Surrogate-model predictions

compound, functional, remark, result
LaInO3(110)/MgMoN2(0001) junction, ML-estimated r²SCAN+rVV10, -, work of interfacial separation 2.67 J m-2
YRh2(111)/Te2O5(100) junction, ML-estimated r²SCAN+rVV10, this method failed a lab check: work of separation, work of interfacial separation 4.49 J m-2
Re(0001) deposited on B-terminated YB2(0001), ML-estimated r²SCAN+rVV10, "this method has passed no lab check, and failed one on pairs that react", work of separation (WoS) 6.2 J m-2
Sr2Nb5O9(001)/CoGa(110) junction, ML-estimated r²SCAN+rVV10, -, work of interfacial separation 1.69 J m-2
CoGe(100)/Ca4Bi2O(001) junction, ML-estimated r²SCAN+rVV10, this method failed a lab check: work of separation, work of interfacial separation 1.24 J m-2
LaMg(100)/CaZn2P2(0001) junction, ML-estimated r²SCAN+rVV10, this method failed a lab check: work of separation, work of interfacial separation 1.9 J m-2
In(101) deposited on NiSi(111), ML-estimated r²SCAN+rVV10, "this method has passed no lab check, and failed one on pairs that react", work of separation (WoS) 1.81 J m-2
Cd(0001) on TaN(10−10) (tungsten carbide structure), ML-estimated r²SCAN+rVV10, "this method has passed no lab check, and failed one on pairs that react", work of separation (WoS) 0.95 J m-2
Ca2Si(100)/HgCdTe2(001) [zincblende (100)] junction, ML-estimated r²SCAN+rVV10, -, work of interfacial separation 1.34 J m-2
I4/mmm HfH2(101) on Fm-3m Cu(100), ML-estimated r²SCAN+rVV10, -, work of interfacial separation 2.55 J m-2
I4/mmm MoSi2(101) on P-3m1 Sb2Te(0001), ML-estimated r²SCAN+rVV10, -, work of interfacial separation 1.2 J m-2
Hf(10-10)/tetragonal YSi2(001) junction, ML-estimated r²SCAN+rVV10, -, work of interfacial separation 3.28 J m-2
Bi2O3(010)/CuInO2(01-12) junction, ML-estimated r²SCAN+rVV10, -, work of interfacial separation 0.56 J m-2
Pt(100)/tetragonal MoO2(101) junction, ML-estimated r²SCAN+rVV10, -, work of interfacial separation 2.57 J m-2
Nb2GaC(0001)/Rb2Se(111) junction, ML-estimated r²SCAN+rVV10, this method failed a lab check: work of separation, work of interfacial separation 0.76 J m-2
P6/mmm YCu5(11-21) on R-3m RbTbSe2(10-14), ML-estimated r²SCAN+rVV10, this method failed a lab check: work of separation, work of interfacial separation 1.06 J m-2
Sb(0001)/hexagonal Si3N4(0001) junction, ML-estimated r²SCAN+rVV10, this method failed a lab check: work of separation, work of interfacial separation 1.25 J m-2
Y5Ge3(0001)/Al(111) junction, ML-estimated r²SCAN+rVV10, -, work of interfacial separation 1.96 J m-2
P-4m2 AlInP2(001) [zincblende (100)] on I4/mmm Ba3In2O6(001), ML-estimated r²SCAN+rVV10, -, work of interfacial separation 0.98 J m-2
Nd2O2S(0001)/CaS(100) junction, ML-estimated r²SCAN+rVV10, -, work of interfacial separation 0.58 J m-2
CaTiO3(010)/CaI2(0001) junction, ML-estimated r²SCAN+rVV10, -, work of interfacial separation 0.31 J m-2
Co2FeAl(110)/CoGe2(110) junction, ML-estimated r²SCAN+rVV10, -, work of interfacial separation 3.4 J m-2
Cs2PbCl6(100)/Te(10-10) junction, ML-estimated r²SCAN+rVV10, -, work of interfacial separation 0.15 J m-2
Pm-3n Nb3Au(110) on R-3m SrSn2As2(0001), ML-estimated r²SCAN+rVV10, -, work of interfacial separation 2.33 J m-2
C2 Ni5Ge3(100) on Pm-3m RbCaF3(110), ML-estimated r²SCAN+rVV10, this method failed a lab check: work of separation, work of interfacial separation 0.7 J m-2
Rh(111)/RuAl(100) junction, ML-estimated r²SCAN+rVV10, -, work of interfacial separation 4.96 J m-2
Ti3Al(0001)/Ti2O(10-10) junction, ML-estimated r²SCAN+rVV10, -, work of interfacial separation 4.67 J m-2
C2/c Pd5B2(100) on Pmmn Cu3Sn(100), ML-estimated r²SCAN+rVV10, -, work of interfacial separation 2.81 J m-2
I4/mcm Mo5Si3(101) on P63/m Ti3Se4(10-10), ML-estimated r²SCAN+rVV10, -, work of interfacial separation 2.43 J m-2
Ru(0001) on VSi2(11−21) (C40 structure), ML-estimated r²SCAN+rVV10, "this method has passed no lab check, and failed one on pairs that react", work of separation (WoS) 4.84 J m-2
TiSi2(010) (Cmcm)/Ba2HfS4(001) junction, ML-estimated r²SCAN+rVV10, this method failed a lab check: work of separation, work of interfacial separation 1.13 J m-2
ThSe2(101)/AgInSe2(110) junction, ML-estimated r²SCAN+rVV10, -, work of interfacial separation 0.55 J m-2